Estimates for ideal, clean interfaces

ML-estimated r²SCAN+rVV10 predicts that a film of GdSb(100) [Fm-3m] on Ga2O3(10-11) [R-3c] (remark: this method failed a lab check: work of separation) has a separation work of 2 J/m^2.
ML-estimated r²SCAN+rVV10 gives a film of VRh3(100) [Pm-3m] on YB12(100) [Fm-3m] a separation work of 6.1 J/m^2.
ML-estimated r²SCAN+rVV10 gives a film of PtGe(101) [Pnma] on Sb2TeSe2(0001) [R3m] (remark: this method failed a lab check: work of separation) a separation work of 0.7 J/m^2.
ML-estimated r²SCAN+rVV10 predicts that a film of LiGa(111) [Fd-3m] on NbN(100) [Fm-3m] has a separation work of 1.5 J/m^2.